Learned estimates of DFT results for known or invented materials

compound; space group; system; method; ionization energy [eV]
SiP2NO2F7; P-1; (010) surface, from the bulk band edges; ML-HSE06 hybrid DFT; 9.63
orthorhombic InOF (011) surface; Fddd, #70; from the bulk band edges; ML-r2SCAN meta-GGA; 7.33
orthorhombic RuTe2 (010) surface; Pnnm, #58; from the bulk band edges; ML-r2SCAN meta-GGA; 4.75
monoclinic BiOCl (100) surface; P21/c, #14; from the bulk band edges; ML-r2SCAN meta-GGA; 7.61
tetragonal CuMg2AlS4 (001) surface; I-42m, #121; from the bulk band edges; ML-r2SCAN meta-GGA; 6.46
orthorhombic Na2Zn3Ag2F10 (201) surface; Cmce, #64; from the bulk band edges; ML-HSE06 hybrid DFT; 7.32
rhombohedral RaCa2V2O8 (0001) surface; R-3, #148; from the bulk band edges; ML-HSE06 hybrid DFT; 6.19
C6H6N2O8U; Pc; (102) surface, from the bulk band edges; ML-HSE06 hybrid DFT; 8.32